Rough figures, taken from calculations and perturbed at random.

With approximate HSE06, the metastable (4+/3+) CTL above the VBM for Cl on O's site next to a vacancy of O in monoclinic ZrO2 (P21/c) is 0.3 eV.
This section concerns a bilayer with WTeSe on top of ZrSeS (remark: this method failed a lab check: barrier for holes), whose E_v(bottom layer) - E_v(top layer) in approximate r2SCAN+rVV10 with HSE06 band edges is -1.2 eV.
For H in an interstitial position neighboring a vacant N site in sinoite (disilicon dinitride oxide) (remark: v_N–H_i can rearrange into a lower defect), the metastable (-/2-) CTL above the VBM expected from approximate r2SCAN is about 3.9 eV.
With approximate r2SCAN, the binding energy E_b (W_Hf× + Va_O× → (W_Hf–Va_O)×, positive = bound) for a vacant O site neighboring W on the Hf site in monoclinic hafnium oxide (P2₁/c) is about 1.0 eV.
For a system consisting of Mn migration by the vacancy mechanism in Rh (Fm-3m, fcc, on Rh's site, paired with a vacancy of Rh), the approximate r2SCAN E_bind of the vacancy-impurity complex (attractive if > 0) is -0.1 eV.
For the metastable (0/-) CTL below the CBM of a vacant As site neighboring Si on the As site in zinc blende gallium arsenide (F4̄3m), approximate HSE06 yields 0.45 eV.
